Estimates for ideal, clean interfaces

{"compound": "Pd₇Se₄(010)/CoPt(001) stack", "method": "ML-estimated r2SCAN+rVV10", "work of separation [J/m²]": 3.3}
{"compound": "Mo₂N(001)/Ta(110) stack", "method": "ML-estimated r2SCAN+rVV10", "work of separation [J/m²]": 4.6}
{"compound": "Nb₃Si(100)/ZrSiSe(001) stack", "method": "ML-estimated r2SCAN+rVV10", "work of separation [J/m²]": 1.8}
{"compound": "Fm-3m Cu(111) on Pm-3m ScAl3(100)", "method": "ML-estimated r2SCAN+rVV10", "work of separation [J/m²]": 3.1}
{"compound": "ZrGe(110)/NdRhO₃(100) stack", "method": "ML-estimated r2SCAN+rVV10", "remark": "this method failed a lab check: work of separation", "work of separation [J/m²]": 3.5}
{"compound": "I4/mmm In(110) on Fm-3m Ag(100)", "method": "ML-estimated r2SCAN+rVV10", "work of separation [J/m²]": 1.6}
{"compound": "V(110) on ZrC(110) (rock salt structure)", "method": "ML-estimated r2SCAN+rVV10", "remark": "this method has passed no lab check, and failed one on pairs that react", "work of separation [J/m²]": 5}
{"compound": "WTe₂(001)/MoGe₂(001) stack", "method": "ML-estimated r2SCAN+rVV10", "work of separation [J/m²]": 1.3}
{"compound": "Tm(0001)/Li(100) stack", "method": "ML-estimated r2SCAN+rVV10", "work of separation [J/m²]": 1.4}
{"compound": "Pm-3m PdCu3(110) on P63mc CdSe(11-20)", "method": "ML-estimated r2SCAN+rVV10", "remark": "this method failed a lab check: work of separation", "work of separation [J/m²]": 1.6}
{"compound": "Y(0001)/YAlO₃(001) interface", "method": "ML-estimated r2SCAN+rVV10", "remark": "this method failed a lab check: a work of adhesion's change between two substrates", "work of separation [J/m²]": 2.1}
{"compound": "P42/mnm Ti2N(111) on Fm-3m Co2MnGa(110)", "method": "ML-estimated r2SCAN+rVV10", "work of separation [J/m²]": 4}
{"compound": "Fm-3m ScB12(110) on Pm-3m LaPd3(111)", "method": "ML-estimated r2SCAN+rVV10", "work of separation [J/m²]": 3.2}
{"compound": "ScPd₃(111)/Nb₂O₅(100) stack", "method": "ML-estimated r2SCAN+rVV10", "remark": "this method failed a lab check: work of separation", "work of separation [J/m²]": 1.6}
{"compound": "ZrGe₂(010)/BaSb₂O₆(10-12) stack", "method": "ML-estimated r2SCAN+rVV10", "remark": "this method failed a lab check: work of separation", "work of separation [J/m²]": 2.2}
{"compound": "CsAu(110)/SiC(110) [F-43m] stack", "method": "ML-estimated r2SCAN+rVV10", "work of separation [J/m²]": 1.2}